# Approximate values from a learned model for possibly hypothetical materials

1. boron antimonide [Pbam, no. 55]: ML-r2SCAN+rVV10 predicted bandgap energy 0.5 eV
2. Y8As5Ge3Te24 [Cm, no. 8]: ML-r2SCAN+rVV10 predicted bandgap energy 0.0 eV
3. YbBi2O4Br [P4/mmm, no. 123]: ML-r²SCAN predicted bandgap energy 0.7 eV
4. Th3Ir3Sn4 [I-43d]: ML-r²SCAN predicted bandgap energy 0.0 eV